These calculated values have been blurred a little, so none is exact.

For nitrogen sitting on arsenic or phosphorus sites where the In0.5Ga0.5P layer meets the underlying GaAs(001) (2D concentration of 1.56×10¹⁴ atoms per cm²), we find the approximate DFT (r2SCAN) ΔE (substituting for P in bulk In0.5Ga0.5P, relative to the main interface site) to be 0.00 eV.
The ΔE (substituting for Ga in bulk GaSb, relative to the main interface site) that approximate hybrid DFT (HSE06) assigns to B substituting for Ga at the InAs/GaSb(001) heterointerface (2D concentration of 1.33×10¹⁴ atoms per cm²) is about -0.1 eV.
Based on approximate hybrid DFT (HSE06), the total energy with the impurity replacing Ge in the interior of Ge minus that with it at the main interface site for Ga in place of Ge or Si at the interface of Ge on Si0.25Ge0.75(001) (1.59×10¹⁴ per cm²) (remark: the alloy is an ordered stand-in) is estimated at 0.0 eV.
According to approximate DFT (r2SCAN), the relative energy (N-site substitution in the 6th GaN atomic layer vs. main interfacial site) for O substituting for N at the In0.25Ga0.75N/GaN(0001) heterointerface (2D concentration of 2.85×10¹⁴ atoms per cm²) equals 0.41 eV.
Within the approximate hybrid DFT (HSE06) approximation, the energy difference ΔE (Si site in the 2nd Si0.5Ge0.5 atomic plane minus main interfacial site) for Mg substituting for Ge or Si at the Si0.5Ge0.5/Si(111) heterointerface (2D concentration of 1.95×10¹⁴ atoms per cm²) (remark: the alloy is an ordered stand-in) takes the value 0.07 eV.
The approximate hybrid DFT (HSE06) number for the solute energy measured from the principal interface site (substitutional for Si, third Si0.75Ge0.25 atomic plane) of Al_Ge or Al_Si at the interface between Si and the Si0.75Ge0.25(001) substrate (2D concentration of 1.66×10¹⁴ atoms per cm²) (remark: the alloy is an ordered stand-in) is 0.01 eV.
As for cadmium sitting on aluminum or gallium sites where the Al0.25Ga0.75N layer meets the underlying GaN(0001) (2D concentration of 2.85×10¹⁴ atoms per cm²), the ΔE (substituting for Ga in bulk GaN, relative to the main interface site) with approximate DFT (r2SCAN) comes out at 0.05 eV.
For In_Ge at the GaAs/Ge(110) heterointerface (2D concentration of 1.46×10¹⁴ atoms per cm²), the total energy with the impurity replacing Ge in the interior of Ge minus that with it at the main interface site at the approximate DFT (r2SCAN) level of theory is 0.1 eV.
Result for Mg substituting for Ge or Si at the Si0.5Ge0.5/Si(111) heterointerface (2D concentration of 1.95×10¹⁴ atoms per cm²) (remark: the alloy is an ordered stand-in), approximate hybrid DFT (HSE06) level, energy difference ΔE (Si site in the 2nd Si0.5Ge0.5 atomic plane minus main interfacial site): about -0.06 eV.
For a system consisting of Mg in place of Al or Ga at the interface of Al0.5Ga0.5As on GaAs(001) (1.56×10¹⁴ per cm²), the approximate DFT (r2SCAN) energy on the Ga site in the eighth atomic layer of GaAs relative to the main interface site is about 0.02 eV.
As for Ge on (001)-oriented Si0.25Ge0.75 with C occupying Ge or Si lattice sites at the interface (2D concentration of 1.59×10¹⁴ atoms per cm²) (remark: the alloy is an ordered stand-in), the energy with respect to the main interfacial site when replacing germanium in the first atomic layer of Si0.25Ge0.75 with approximate hybrid DFT (HSE06) comes out at 0.00 eV.
Question: For Ge substituting for Ga at the InAs/GaSb(001) heterointerface (2D concentration of 1.33×10¹⁴ atoms per cm²), what is the energy to move the impurity from the main interface site to the Ga site in the fourth atomic layer of GaSb in approximate DFT (r2SCAN)? Answer: about 0.03 eV.
The predicted energy difference ΔE (N site in the 2nd GaN atomic plane minus main interfacial site) for S substituting for N at the AlN/GaN(0001) heterointerface (2D concentration of 2.85×10¹⁴ atoms per cm²), using approximate DFT (r2SCAN), is about 0.1 eV.
